Approximate values from a learned model for possibly hypothetical materials (not simulated directly):

crystal & space group & case & method & remark & result \\
\hline
Tl$_4$CdTe$_3$ & No. 140 & - & ML-r²SCAN+D4 & - & predicted E$_g$ 0.3 eV \\
film of Sr$_3$Co on ZrO$_2$ & - & - & ML-r2SCAN meta-GGA & a learned potential made the glass & unrelaxed W$_{sep}$ 2.9 J/m² \\
KTaO3/BaGeO3 on SrTiO3(001) & - & - & an ML model of a dielectric-dependent hybrid+SOC & this method failed a lab check & ΔE$_v$ (first layer relative to the second layer) -0.5 eV \\
HgNi$_3$O$_2$(TeO$_3$)$_2$ & No. 166 & - & ML-HSE06 hybrid DFT & - & predicted E$_g$ 3.1 eV \\
Si3Ni3Au2Xe & P2/c & - & ML-r²SCAN+D4 & - & compression modulus 80 GPa \\
amorphous B66P24Si10 oxide & - & - & ML-r²SCAN+rVV10 & a learned potential made the glass & ΔE$_{form}$ -2.5 eV per atom \\
AgPdF$_5$ & No. 15 & point defect Ag$_{\mathrm{i}}$ & ML-HSE06 hybrid DFT & further charges may be stable & transition level ε(+/0) measured from the VBM 1.1 eV \\
ScAl$_3$Se$_6$ & No. 38 & - & ML-r2SCAN meta-GGA & - & elastic shear modulus 15 GPa \\
Cs$_7$MnPt$_4$I$_{24}$ & No. 8 & - & ML-HSEsol & - & predicted E$_g$ 0.4 eV \\
NiBiSe & P213 & - & ML-r2SCAN meta-GGA & - & resistivity ρ at 300 K 38 uOhm cm \\
KBaRhMoO$_6$ & No. 216 & - & ML-r2SCAN meta-GGA & - & hole mass 2.5 m_e \\
SiYMgON glass (32.4 at.% Si, 3.5 at.% Y, 2.7 at.% Mg, 38.7 at.% O and 22.7 at.% N) & - & - & an ML model of a learned potential & - & mass per unit volume 2.9 g/cm3 \\